ML estimates for materials that may not exist (not first-principles results)

Formula  Space group  Case  Functional  Surface energy per unit area [J/m^2]
LaSbSiO6  P-6c2  (10-11) surface  ML-DFT-r2SCAN  1.14